Estimates for ideal, clean interfaces

Crystal	Functional	Remark	Work of separation W_sep [J m-2]
film of MoN(11-20) on In(101)	surrogate r2SCAN+rVV10	-	2.13
film of cubic CdSe(110) on ScPtSb(100)	surrogate r2SCAN+rVV10	-	0.89
film of BaMoO3(100) on FeSi(100)	surrogate r2SCAN+rVV10	this method failed a lab check: work of separation	2.44
film of PmPo(100) on CaF2(111)	surrogate r2SCAN+rVV10	this method failed a lab check: work of separation	0.42
film of WP2(021) on Ca2PI(10-14)	surrogate r2SCAN+rVV10	this method failed a lab check: work of separation	0.91
film of Pt(110) on NiB(111)	surrogate r2SCAN+rVV10	-	4.06
Fm-3m TiN(100) on I41/amd LuPO4(110)	surrogate r2SCAN+rVV10	this method failed a lab check: work of separation	0.82
film of ZrGe(001) on TiB2(0001)	surrogate r2SCAN+rVV10	-	3.99